Predictions of a model fitted to DFT for possibly hypothetical materials.

Calculations on a (111)-oriented cubic Ni2SiZn3 surface (Fd-3m, #227) with ML-r2SCAN yield a workfunction of 4.4 eV. With an ML model of a dielectric-dependent hybrid + spin-orbit coupling, we obtain for β-(AlxGa1−x)2O3 (x = 0.75)/β-Al0.25In0.25Ga1.5O3 (substrate: β-Ga2O3(010)) (remark: this method failed a lab check) a conduction band offset ΔEc (positive if lower in the first layer) of -1.5 eV. Calculations on the (100) surface of Ga2TeS2 (I41md) with ML-r2SCAN+rVV10 yield a VBM depth below vacuum of 5.7 eV. Calculations on monoclinic RbS8Sb5 (Cm, #8) (at 300 kelvin) with ML-r2SCAN+rVV10 yield an isotopically pure lattice thermal conductivity of 0.6 W m⁻¹ K⁻¹. With ML-r2SCAN, we obtain for interstitial Mn in Si (Fd-3m) (remark: further charges may be stable) a donor level (+/0) above Ev of 0.7 eV. Calculations on SiO2/HfO2 (amorphous, oxide dipole layer with B/Ti = 50/50) with ML-r2SCAN (remark: a learned potential made the glass; this method failed a lab check; the HfO2 is largely crystalline) yield a Vt shift of -0.11 V. With ML-HSE06, we obtain for Be4Al7BO16 (P1) an electronic dielectric constant of 3.0. With ML-r2SCAN, we obtain for La3Mg on amorphous ZrO2 (remark: a learned potential made the glass) an ideal work of separation with unrelaxed surfaces of 3.6 J/m2. Calculations on monoclinic O5Pb2Te (C2/c, #15) with ML-r2SCAN yield a static εr of 32. Calculations on amorphous Zr66Mg34 oxide with ML-r2SCAN+rVV10 (remark: a learned potential made the glass) yield a dens. of 4.9 g/cm³. Calculations on monoclinic Ca4F2O7Si2 (P21/c, #14) with ML-r2SCAN yield a mh of 9 m_e. With ML-r2SCAN, quasi-harmonic to first order, we obtain for tetragonal LiNaO5PbSr3 (I4/mmm, #139) a r²SCAN orientation-averaged coefficient of linear thermal expansion at room temperature of 17 ppm/°C.